# Machine-learning estimates for known or invented materials (not first-principles results)

Ti3AlC2(0001)/GaSe(0001) (P63/mmc), fit 2
functional: ML-r2SCAN+rVV10 with HSE06 band edges
remark: this method failed a lab check
electron barrier: 1.3 eV

MgB2(10-10)/RbErO2(10-14)
functional: ML-r2SCAN+rVV10 with HSE06 band edges
remark: this method failed a lab check; 4f levels left out
electron barrier: 1.8 eV